Crystal & Functional & Remark & Result \\
\hline
SiGe (Ge content 96.875%)–AlGaAs (Al content 75%) heterointerface, pseudomorphic on In0.875Al0.125As(001) & ML-HSE06 + spin-orbit coupling & this method failed a lab check & hole barrier from the first layer into the second 0.89 eV \\
amorphous In10Si22Te46Se22 (at.%) & ML-DFT (r2SCAN) & a learned potential made the glass & static dielectric constant 11.6 \\